Crystal, Space group, Case, Functional, Remark, Result
"SrZr0.5Hf0.5O3/K0.5Ag0.5NbO3 heterojunction, coherently strained to (001)-oriented SrTiO3", -, -, an ML model of a dielectric-dependent hybrid with spin–orbit coupling, this method failed a lab check, barrier height for holes going from SrZr0.5Hf0.5O3 to K0.5Ag0.5NbO3 -0.86 eV
Al2Ga2InSb5, Immm, -, ML-r2SCAN+rVV10, -, shear modulus G 27.0 GPa
Cs3NpS8Sc3, R-3m, -, ML-r2SCAN+rVV10, -, shear modulus G 25.6 GPa
KIn28NiAg3, P-62m, -, ML-r²SCAN, -, B0 44.6 GPa
a-Se67Ge23Si10, -, -, ML-HSE06, a learned potential made the glass, estimated electronic gap not counting tail states 2.36 eV
AlCoGaS4, P4122, -, ML-r²SCAN, -, hole mass 3.14 m_0
Fm-3m Ag(100) on I-42d CuAlTe2(001), -, -, ML-r2SCAN+rVV10 with HSE06 band edges, this method failed a lab check, Ec − EF at the interface 1.56 eV
As4Ca2HgO24P2Pb3, Cc, -, ML-r2SCAN+U, -, B0 67 GPa
Tm2O2S(01-11) [P-3m1]/La2TiO5(001) [Pnma], -, -, ML-r2SCAN+rVV10, this method failed a lab check, interfacial work of separation 1.46 J m-2
amorphous Sb64Al36 oxide, -, -, an ML model of a learned potential, -, mass density ρm 4.11 g/cc
Bi6O12W, R-3, interstitial O (O_i), ML-r2SCAN with HSE06 band edges, further charges may be stable, (0/-) thermodynamic transition level above the valence band edge 1.00 eV
"Ru(0001) [P63/mmc]/C(111) [Fd-3m], lattice match 4", -, -, ML-r2SCAN+rVV10 with HSE06 band edges, this method failed a lab check, Ec − EF at the interface 4.46 eV
CoMn2O6Rb, P-1, -, ML-r2SCAN+U, -, shear modulus G 37.2 GPa
Cu host with Tl solute at T = 800 K, -, -, ML-r²SCAN, -, ΔG_seg at grain boundaries -0.72 eV
ZrN(100) [Fm-3m]/CaF2(111) [Fm-3m], -, -, ML-r2SCAN+rVV10, this method failed a lab check, interfacial work of separation 0.68 J m-2
"a-Ta2O5–La2O3–TiO2 (41.2 mol% Ta2O5, 26.9 mol% La2O3, 31.9 mol% TiO2)", -, -, ML-r²SCAN, a learned potential made the glass, ε(0) 21.7
"Ge/Si0.9375Ge0.0625 heterojunction, coherently strained to (001)-oriented InP", -, -, ML-HSE06 with spin–orbit coupling, this method failed a lab check, barrier height for electrons going from Ge to Si0.9375Ge0.0625 -0.38 eV
"HfB2 on a Si(001) substrate, with segregated B", -, -, ML-r2SCAN with HSE06 band edges, this method failed a lab check, Ec − EF at the interface 0.42 eV
Cl3Na4Np2P2, R-3m, -, ML-r²SCAN, -, estimated VBM–CBM gap 0.00 eV
CuTc gate on amorphous HfSiO4, -, -, ML-r²SCAN, a learned potential made the glass; this method failed a lab check, effective work function of the metal on the dielectric 4.25 eV
I4/mmm In(001) on P-3m1 SrMg2Bi2(0001), -, -, ML-r2SCAN+rVV10, this method failed a lab check, interfacial work of separation 0.75 J m-2
Ba3MgSe4, Pmn21, temperature: 300, ML-r²SCAN, -, "lattice contribution to the thermal conductivity at 300 K (directional average, single isotope per element, r2SCAN + BTE) 1.44 W/(m·K)"
AgMg(110) in contact with Na2O(111) (antifluorite type), -, -, ML-r2SCAN+rVV10, this method failed a lab check, interfacial work of separation 0.41 J m-2
a-Ga0.77Sr0.17Ti0.06O1.12N0.21, -, -, ML-HSE06, a learned potential made the glass, estimated bandgap with tail states 3.60 eV
CaO8SnV2, C2/m, -, ML-HSE06, -, ε_inf 3.37
O2SSeSr2Zn2, P3m1, substitutional Li impurity at the Zn site (LiZn), ML-r2SCAN with HSE06 band edges, further charges may be stable, (0/-) thermodynamic transition level above the valence band edge 0.43 eV
Cl2F4NaSb(010), P212121, -, ML-r²SCAN, -, specific surface energy 0.09 J m-2
CoCuF6Ga, P-31c, -, ML-HSE06, -, ε_inf 2.39
Ti5Si3(10-11) [P63/mcm]/K2TeC2(10-10) [P-3m1], -, -, ML-r2SCAN+rVV10 with HSE06 band edges, this method failed a lab check, Ec − EF at the interface 0.42 eV
Be2CsF8Mo, R-3c, -, ML-r2SCAN+U, -, hole mass 23.2 m_0
Cl2Hg3Se2, I213, substitutional N impurity at the Se site (NSe), ML-HSE06, further charges may be stable, (0/-) thermodynamic transition level above the valence band edge 1.64 eV
K2YGa2Fe5, P321, -, ML-r²SCAN, -, Drude plasma frequency 2.44 eV